* amorphous SiO2/HfO2 with an oxide layer of 50% Dy and 50% Nd: ML-r²SCAN (remark: a learned potential made the glass; this method failed a lab check; the HfO2 is largely crystalline) change in threshold voltage -0.49 V